{"formula": "P-3m1 PtSe2(0001) on I41/a SrMoO4(112)", "xc": "ML-r2SCAN+rVV10 with HSE06 band edges", "remark": "this method failed a lab check", "n-SBH [eV]": 1.86}
{"formula": "SiO2 (100) (I-42d) contacted by PdCoO2 (01-12)", "xc": "ML-r2SCAN+rVV10 with HSE06 band edges", "remark": "this method failed a lab check", "n-SBH [eV]": 3.82}
{"formula": "GeSb2Te4 (0001) contacted by Ni3N (10-11)", "xc": "ML-r2SCAN+rVV10 with HSE06 band edges", "remark": "this method failed a lab check", "n-SBH [eV]": 0.08}
{"formula": "InGaP2 (100) [zincblende (110)] contacted by Cr5B3 (001)", "xc": "ML-r2SCAN+rVV10 with HSE06 band edges", "remark": "this method failed a lab check", "n-SBH [eV]": 0.78}
{"formula": "cubic SrZrO3 (100) contacted by TaNi3 (001), coincidence cell 4", "xc": "ML-r2SCAN+rVV10 with HSE06 band edges", "remark": "this method failed a lab check", "n-SBH [eV]": 1.65}
{"formula": "Fm-3m Ag(100) on P42/mnm Bi2MgO6(100), fit 2", "xc": "ML-r2SCAN+rVV10 with HSE06 band edges", "remark": "this method failed a lab check", "n-SBH [eV]": -0.77}
{"formula": "CaO (100) contacted by Ta (110)", "xc": "ML-r2SCAN+rVV10 with HSE06 band edges", "remark": "this method failed a lab check", "n-SBH [eV]": 0.99}
{"formula": "cubic ZnS (100) contacted by ZrMo2 (100)", "xc": "ML-r2SCAN+rVV10 with HSE06 band edges", "remark": "this method failed a lab check", "n-SBH [eV]": 1.56}
{"formula": "MgAs4 (100) contacted by Al (100)", "xc": "ML-r2SCAN+rVV10 with HSE06 band edges", "remark": "this method failed a lab check", "n-SBH [eV]": 0.86}
{"formula": "AlN (11-20) contacted by WC (10-10)", "xc": "ML-r2SCAN+rVV10 with HSE06 band edges", "remark": "this method failed a lab check", "n-SBH [eV]": 2.63}
{"formula": "TeO2 (110) contacted by V3B2 (100)", "xc": "ML-r2SCAN+rVV10 with HSE06 band edges", "remark": "this method failed a lab check", "n-SBH [eV]": 1.71}
{"formula": "Ba2ZnAs2 (010) contacted by LiGa (110)", "xc": "ML-r2SCAN+rVV10 with HSE06 band edges", "remark": "this method failed a lab check", "n-SBH [eV]": 0.41}
{"formula": "Pm-3m NiAl(111) on F-43m GaSb(110)", "xc": "ML-r2SCAN+rVV10 with HSE06 band edges", "remark": "this method failed a lab check", "n-SBH [eV]": 0.44}
{"formula": "MnPS3 (001) contacted by Nb3Ge (111)", "xc": "ML-r2SCAN+rVV10 with HSE06 band edges", "remark": "this method failed a lab check", "n-SBH [eV]": 1.26}
{"formula": "Ba2SnO4 (001) contacted by Sb (0001)", "xc": "ML-r2SCAN+rVV10 with HSE06 band edges", "remark": "this method failed a lab check", "n-SBH [eV]": 2.59}
{"formula": "Sb2TeSe2 (0001) contacted by Ti2AlN (0001)", "xc": "ML-r2SCAN+rVV10 with HSE06 band edges", "remark": "this method failed a lab check", "n-SBH [eV]": -0.16}